Predictions of a model fitted to DFT for real and hypothetical materials (not first-principles results)

CaLa2Co (R3m); ML-DFT (PBEsol); energy of formation: 0.0 eV per atom
a-Hf0.32La0.29B0.27Ga0.12O1.66; ML-r2SCAN meta-GGA (remark: a learned potential made the glass); static dielectric constant: 16
amorphous Te64Co36 oxide; ML-r²SCAN+rVV10 (remark: a learned potential made the glass); density: 5.5 g/cm³
yttrium in gold at 850 K; ML-r2SCAN meta-GGA; free energy of segregation to grain boundaries: -0.4 eV
Pd4InAl (Pmn21), (120) surface; ML-r²SCAN+rVV10; work function: 4.7 eV
ScInW2O8 (P-1); ML-HSE06 hybrid DFT; electronic permittivity: 4.5
MgCo2Se4 (Fd-3m); ML-HSE06 hybrid DFT; electronic permittivity: 10
KLiMgSiO4 (I-4), (100) slab; ML-r²SCAN+rVV10; surface energy: 1.2 J/m²
Ti3Nb/ZrO2, with 7 O/nm² at the interface; ML-r2SCAN meta-GGA (remark: a learned potential made the glass; this method failed a lab check); effective work function: 3.7 eV
Mn3Fe5O12 (R-3); ML-r²SCAN+U (remark: without LO-TO splitting); top optical phonon: 679 cm⁻¹
Pd(001) deposited on Al2O3(11−20) (corundum type); ML-r²SCAN+rVV10 with HSE06 band edges; electron barrier: 3.8 eV
Na4Pt7Ga6 (Im-3m), Pt–Ga antisite pair, charge: 0; ML-r2SCAN meta-GGA; energy to exchange two nearby atoms: 1.4 eV
CsLiOsH6 (Cm), neutral Cs vacancy, Cs-rich; ML-r2SCAN meta-GGA; defect formation energy: 2.3 eV
FeNi5P (P4/mmm); ML-DFT (PBEsol); energy of formation: -0.3 eV per atom
GaSb/GaP0.875Sb0.125 on GaAs(001); ML-HSE06+SOC (remark: this method failed a lab check); hole barrier from the first layer into the second: 1.2 eV
TlV4Te4O4 (Cm), (10-1) slab; ML-r2SCAN meta-GGA; surface energy: 0.2 J/m²
Al(111) on KCl(001) (rock salt structure); ML-r²SCAN+rVV10 with HSE06 band edges; electron barrier: 2.7 eV
Ca2ZrSnSi2O10 (P-1), (110) slab; ML-r2SCAN meta-GGA; ionization potential: 6.7 eV
Gd2Ni (Cmcm); ML-r2SCAN meta-GGA; energy of formation: -0.2 eV per atom
F-43m CuI(110) on P42/mnm MgF2(110); ML-r²SCAN+rVV10 (remark: this method failed a lab check); work of separation: 0.2 J/m²
YCuTeS (P21/c), manganese substituting for copper, in the growth environment that most promotes this defect; ML-r²SCAN with HSE06 band edges (remark: further charges may be stable); formation energy with Fermi level in mid gap: 0.6 eV
a-Al0.53Y0.47OxNy (N/(N+O) = 0.24); ML-r2SCAN meta-GGA (remark: a learned potential made the glass); estimated gap with tail states: 3.1 eV
orthorhombic TaB(111)/cubic InAs(111)A interface; ML-r²SCAN+rVV10 (remark: this method failed a lab check); work of separation: 2.2 J/m²
Hg in hcp Co at 900 K; ML-r2SCAN meta-GGA; free energy of segregation to grain boundaries: -0.6 eV
Y2Zr4In3Ag9GeTe18 (Cc); ML-r²SCAN+rVV10; mean electron mass: 1.1 electron masses
MgSc2HfSe6 (R3); ML-r²SCAN+rVV10; mean electron mass: 1.2 electron masses
Mg32Sc40VRh7 (C222); ML-r2SCAN meta-GGA; shear modulus: 29 GPa
SrMgPI (R-3m); ML-HSE06 hybrid DFT; estimated band gap: 2.7 eV
Pb4LiCu3F12 (Im-3m); ML-r2SCAN meta-GGA; hole mass: 7 m_e
Ba6Al2TlGa2As9 (Cmc21); ML-r²SCAN+rVV10; mean linear thermal expansion at 300 K: 13 ppm/K
HgTe (P3221), (20-21) surface, from the bulk band edges; ML-r²SCAN+rVV10; ionization potential: 5.1 eV
Zn2PdO4 (Imma); ML-HSE06 hybrid DFT; estimated band gap: 1.6 eV